Surrogate-model predictions

Within ML-predicted r2SCAN+rVV10, a film of cubic HoTl(100) on tetragonal HfH2(101) is found to have a work of separation (WoS) of 2.1 J m⁻².
Within ML-predicted r2SCAN+rVV10, a film of cubic Al(111) on rhombohedral BaSnF6(01-12) (remark: this method failed a lab check: work of separation) is found to have a work of separation (WoS) of 0.5 J m⁻².
P-6m2 WC(11-20) on I41/amd TiO2(101) was studied in ML-predicted r2SCAN+rVV10 (remark: this method failed a lab check: work of separation), where its work of separation (WoS) equals 2.2 J m⁻².
the Mo-terminated Mo2B(001)–Tl(0001) interface was studied in ML-predicted r2SCAN+rVV10 (remark: this method has passed no lab check, and failed one on pairs that react), where its interfacial cleavage energy equals 2.1 J m⁻².
Within ML-predicted r2SCAN+rVV10, P6/mmm VB2(10-12) on Fm-3m PbTe(111) (remark: this method failed a lab check: work of separation) is found to have a work of separation (WoS) of 1.7 J m⁻².
the RuO2(101)–Ir(001) interface was studied in ML-predicted r2SCAN+rVV10 (remark: this method has passed no lab check, and failed one on pairs that react), where its interfacial cleavage energy equals 3.1 J m⁻².
P6/mmm YGa2(10-11) on P-6m2 MoP(10-11) was studied in ML-predicted r2SCAN+rVV10, where its work of separation (WoS) equals 2.7 J m⁻².
the TiSi(210)–Mg(0001) interface was studied in ML-predicted r2SCAN+rVV10 (remark: this method has passed no lab check, and failed one on pairs that react), where its interfacial cleavage energy equals 1.6 J m⁻².